Estimated by a model fitted to DFT

m-HfO2, B on the Hf sublattice and one Zr atom in place of a host Hf atom on neighbouring sites by estimated HSE06 => neutral-state association energy 0.05 eV
4H-SiC, Si-site Cd with an adjacent Si vacancy [0] by surrogate HSE06 => migration barrier 5.3 eV
α-Al2O3 [R-3c], As_Al-Br_O complex by estimated HSE06 (remark: shallow levels aren't counted) => location of ε(+2/+1) above the valence band edge 3.3 eV